formula & space group & method & result \\
\hline
Na$_{2}$RhPd$_{3}$As$_{4}$ & P$\bar{4}$m2, #115 & ML-r2SCAN meta-GGA & real part of the dielectric function at 633 nm -7.3 \\
LuTiTaO$_{6}$ & P$\bar{3}$1c, #163 & ML-r2SCAN meta-GGA & electron mass parallel to the c-axis 6.9 m0 \\
Hf4Ti9 & R-3m & ML-r2SCAN meta-GGA & transverse sound velocity 2.49 km s⁻¹ \\
BaMn3Co8 & P-3m1 & ML-r2SCAN meta-GGA & minimum plasma frequency 2.33 eV \\
Ba$_{3}$SrZn$_{4}$ & P4/mmm, #123 & ML-r2SCAN meta-GGA & optical reflectivity R at 450 nm 60.3 % \\
Ca6Cr3In2GaO18 & C2/m & ML-r2SCAN+U & elastic constant C$_{12}$ 107 GPa \\
Ga$_{3}$Al$_{2}$P$_{3}$O$_{3}$ & Pmm2, #25 & ML-r2SCAN + SOC & spin splitting Δ$_{CB}$ 0.0 meV \\
Ni$_{3}$Sb$_{4}$ & C2/m, #12 & ML-r2SCAN meta-GGA & ħω_p (max) 5.77 eV \\